Estimates, from a fitted model

# ML-estimated melting point [kelvin]; ML-estimated Debye characteristic temperature [K]
LiNiBr3 = 836 176
GeRu2Ir = 1845 308
Ca2BiVS6 = 1237 251
Mg4P2O9 = 1768 668
MoCl6 = 394 170
Fe2Se3Br2N8 = 544 190
cubic BaEu (Pm-3m) = 1074 113
Ag2KSb = 912 149
AlSF = 1309 505
AgCd2AlSe4 = 1278 193
Rb2MnPr5O12 = 1687 326
Nb0.9V0.1C0.82 (Fm-3m) = 2947 654
CaCu6 = 1205 329
Y26Ru8Cd9 = 1245 246
HoOBr = 1703 234
Be0.08Cd0.92 = 578 184